Estimates, from a fitted model

# ML-estimated refraction index; ML-estimated enthalpy of formation ΔH_f [eV/atom]; ML-estimated total thermal conductivity [W/m·K]; ML-estimated melting point [K]; ML-estimated Debye temperature [kelvins]
Y2MgMnO6 = 2.16 -3.21 3.10 2100 548
C2/c Cu2IO3F = 2.17 -0.86 1.52 950 269
Pr2Te4S11 = 3.00 -0.70 0.90 930 207
calcium tungsten oxide (CaWO3) = 1.80 -2.63 4.85 2000 470
P-1 Cs2BaO2 = 1.94 -1.88 0.99 1100 146
NaAuSe4O14 = 1.82 -0.74 2.22 580 239
CsYGe2O6 = 1.73 -2.54 2.23 1600 368
FeTl4(IO)2 = 2.57 -0.80 0.66 780 112
RbCaCl3 = 1.58 -2.62 1.56 1000 230
Cs2Tb4Zn2S3O18 = 1.70 -2.64 1.32 1500 325
NO4Cl3F10 = 1.49 -0.74 0.89 210 178
Fe0.21Co0.84Mn0.01Ge0.96H6O6 = 1.69 -1.28 2.23 750 505
K2Mg2Se3O12 = 1.60 -1.66 2.04 1000 360
thallium holmium sulfide (TlHoS2) = 2.70 -1.67 1.33 1600 210
EuHMoO5 = 2.00 -2.43 2.57 1200 341
cesium rubidium cadmium arsenide (Cs0.03Rb0.97Cd4As3) = 3.72 -0.29 1.17 1000 176